Estimates for ideal, clean interfaces

When A15 Nb3Te (111)/rhombohedral Sb2Te2Se (0001) is calculated with surrogate r2SCAN+rVV10 (remark: this method failed a lab check: work of separation), the work of separation is 2.33 J/m². When antiperovskite K3OI (100)/orthorhombic Bi2TeO6 (010) is calculated with surrogate r2SCAN+rVV10, the work of separation is 1.85 J/m². We ran surrogate r2SCAN+rVV10 on α-W (110)/orthorhombic Ca2Ge (100) (remark: this method failed a lab check: work of separation) and found that its work of separation is 1.25 J/m². When rhombohedral Pd20Te7 (01-12)/α-Pt2Si (100) is calculated with surrogate r2SCAN+rVV10, the work of separation is 2.58 J/m². We ran surrogate r2SCAN+rVV10 on D03 Fe3Al (100)/orthorhombic LaYO3 (001) (remark: this method failed a lab check: work of separation) and found that its work of separation is 1.64 J/m². When cubic HfRu (100)/X1-La2SiO5 (010) is calculated with surrogate r2SCAN+rVV10 (remark: this method failed a lab check: work of separation), the work of separation is 1.48 J/m². We ran surrogate r2SCAN+rVV10 on tetragonal CuInS2 (101)/scheelite-type SrZnF4 (101) and found that its work of separation is 0.92 J/m². When α-Pt2Si (101)/rhombohedral NaInSe2 (11-20) is calculated with surrogate r2SCAN+rVV10 (remark: this method failed a lab check: work of separation), the work of separation is 1.25 J/m². We ran surrogate r2SCAN+rVV10 on tetragonal TaAs (103)/cubic Laves phase ZrW2 (110) and found that its work of separation is 3.65 J/m². When the interface between Ce (001) and MoSi-terminated Mo3Si (001) is calculated with surrogate r2SCAN+rVV10 (remark: this method has passed no lab check, and failed one on pairs that react), the work of separation is 3.12 J/m². When NaTl-type LiGa (110)/monoclinic BaBiO3 (10-1) is calculated with surrogate r2SCAN+rVV10 (remark: this method failed a lab check: work of separation), the work of separation is 2.71 J/m². We ran surrogate r2SCAN+rVV10 on the interface between Ca (001) and YVO4 (100) (remark: this method failed a lab check: a work of adhesion's change between two substrates) and found that its work of separation is 1.52 J/m². When Fd-3m YIr2(111) on Pmmn Cu3Sn(100) is calculated with surrogate r2SCAN+rVV10, the work of separation is 3.27 J/m². When the interface between Mg (0001) and α-silicon nitride-type Si3N4 (0001) is calculated with surrogate r2SCAN+rVV10 (remark: this method failed its lab check), the work of separation is 1.69 J/m². We ran surrogate r2SCAN+rVV10 on bcc K (100)/B2 ErMg (100) and found that its work of separation is 0.73 J/m². When TaN (10-10) (P-6m2)/cubic CaS (100) is calculated with surrogate r2SCAN+rVV10 (remark: this method failed a lab check: work of separation), the work of separation is 0.51 J/m². We ran surrogate r2SCAN+rVV10 on tetragonal BaO2 (001)/cubic SnTe (110) and found that its work of separation is 0.37 J/m². We ran surrogate r2SCAN+rVV10 on hcp Tl (0001)/hexagonal K3Bi (0001) (remark: this method failed a lab check: work of separation) and found that its work of separation is 0.5 J/m². We ran surrogate r2SCAN+rVV10 on Pm-3m Sc3InN(111) on Fm-3m Ag(111) and found that its work of separation is 2.43 J/m². We ran surrogate r2SCAN+rVV10 on R-3c AlF3(10-14) on Pm-3m KTaO3(110) and found that its work of separation is 1.51 J/m². We ran surrogate r2SCAN+rVV10 on P-6m2 ZrTe(10-11) on I4/m Hf5Te4(110) and found that its work of separation is 1.56 J/m². When monoclinic BiVO4 (11-1)/trigonal ZrSe2 (0001) is calculated with surrogate r2SCAN+rVV10, the work of separation is 0.31 J/m². When the interface between Rh (001) and rock salt-type TaN (110) is calculated with surrogate r2SCAN+rVV10 (remark: this method has passed no lab check, and failed one on pairs that react), the work of separation is 5.23 J/m². When R-3m SrSn2As2(0001) on I4/mmm TiAl3(112) is calculated with surrogate r2SCAN+rVV10, the work of separation is 1.05 J/m².